Machine-learning estimates, not calculations

estimated r2SCAN+rVV10 gives cubic HoTl(110) on a tetragonal BaCu2O2(101) substrate (remark: this method failed a lab check: work of separation) a W_sep of 2 J/m². estimated r2SCAN+rVV10 gives the La(001)–ThO2(111) (fluorite structure) interface (remark: this method failed a lab check: a work of adhesion's change between two substrates) a W_sep of 1.3 J/m². estimated r2SCAN+rVV10 gives cubic HfRu(110) on a cubic RbCl(110) substrate (remark: this method failed a lab check: work of separation) a W_sep of 0.5 J/m². estimated r2SCAN+rVV10 predicts that trigonal MgBe2N2(10-11) on an orthorhombic LiC(011) substrate has a W_sep of 0.7 J/m². estimated r2SCAN+rVV10 predicts that P-62m TaN(10-10) on Fm-3m La(100) has a W_sep of 3.4 J/m². estimated r2SCAN+rVV10 predicts that tetragonal Sr4P2O(001) on a cubic Si(111) substrate has a W_sep of 1.3 J/m². estimated r2SCAN+rVV10 gives P63/mmc Co(0001) on Pna21 ZnCl2(010) (remark: this method failed a lab check: work of separation) a W_sep of 1 J/m². estimated r2SCAN+rVV10 gives tetragonal HfH2(112) on a cubic NiAl(110) substrate a W_sep of 2.7 J/m². estimated r2SCAN+rVV10 predicts that rhombohedral Pt3Te4(0001) on a C15 YPt2(111) substrate has a W_sep of 1.9 J/m². estimated r2SCAN+rVV10 predicts that orthorhombic Co2Si(101) on a fcc Pb(111) substrate has a W_sep of 2.4 J/m². estimated r2SCAN+rVV10 predicts that C15 HfMo2(111) on a monoclinic CuNbO3(110) substrate (remark: this method failed a lab check: work of separation) has a W_sep of 3.1 J/m². estimated r2SCAN+rVV10 gives Pnma SrZrO3(010) on C2/m Ga2O3(100) a W_sep of 2 J/m². estimated r2SCAN+rVV10 gives cubic FeNi3(110) on a tetragonal TaO2(100) substrate a W_sep of 2 J/m². estimated r2SCAN+rVV10 predicts that perovskite LaRhO3(001) on a trigonal Si3N4(10-10) substrate has a W_sep of 4.4 J/m². estimated r2SCAN+rVV10 predicts that Tl(0001) on SrMoO4(112) (scheelite structure) (remark: this method failed a lab check: a work of adhesion's change between two substrates) has a W_sep of 0.5 J/m². estimated r2SCAN+rVV10 gives cubic LuRh2(110) on a C15 HfMo2(110) substrate a W_sep of 5.7 J/m². estimated r2SCAN+rVV10 predicts that the Ag(111)–Mo-ended SrMoO3(001) (cubic perovskite structure) interface (remark: this method has passed no lab check, and failed one on pairs that react) has a W_sep of 1.3 J/m². estimated r2SCAN+rVV10 predicts that Cmc21 Si2N2O(010) on P42/mnm ZnSb2O6(100) has a W_sep of 3.3 J/m². estimated r2SCAN+rVV10 gives hexagonal NbAu2(10-10) on a hcp Os(10-11) substrate a W_sep of 5.8 J/m². estimated r2SCAN+rVV10 predicts that tetragonal ZnCN2(110) on a tetragonal AgAlSe2(110) substrate has a W_sep of 0.5 J/m². estimated r2SCAN+rVV10 gives P63/mmc Zn(0001) on P6/mmm ZrB2(10-11) a W_sep of 2.2 J/m². estimated r2SCAN+rVV10 gives cubic LaMg(110) on a perovskite PrScO3(001) substrate (remark: this method failed a lab check: work of separation) a W_sep of 1.7 J/m². estimated r2SCAN+rVV10 gives Fm-3m Rh(110) on R-3c Ni3C(01-12) a W_sep of 4.3 J/m². estimated r2SCAN+rVV10 predicts that 413 MAX phase AlTi4N3(0001) on a C15 ScNi2(111) substrate has a W_sep of 5 J/m². estimated r2SCAN+rVV10 gives hexagonal Ru(0001) on a cubic ScF3(110) substrate (remark: this method failed a lab check: work of separation) a W_sep of 0.5 J/m². estimated r2SCAN+rVV10 gives body-centered tetragonal In(110) on a tetragonal InGaAs2(112) [zincblende (110)] substrate (remark: this method failed a lab check: work of separation) a W_sep of 0.8 J/m². estimated r2SCAN+rVV10 predicts that cubic VN(100) on a TaN(11-20) [P-62m] substrate has a W_sep of 2.9 J/m². estimated r2SCAN+rVV10 predicts that hexagonal La(0001) on a trigonal Nd2O2Se(01-11) substrate (remark: this method failed a lab check: work of separation) has a W_sep of 1.3 J/m². estimated r2SCAN+rVV10 gives fcc Ag(100) on a monoclinic TaS3(10-2) substrate a W_sep of 0.6 J/m². estimated r2SCAN+rVV10 predicts that cubic SrTl(100) on a C15 ZrW2(100) substrate has a W_sep of 2.9 J/m². estimated r2SCAN+rVV10 gives the Mo(110)–WC-ended W2C(110) (ζ-Fe2N structure) interface (remark: this method has passed no lab check, and failed one on pairs that react) a W_sep of 5.2 J/m². estimated r2SCAN+rVV10 predicts that cubic TiNiSn(110) on a tetragonal ZnCN2(110) substrate has a W_sep of 1.3 J/m².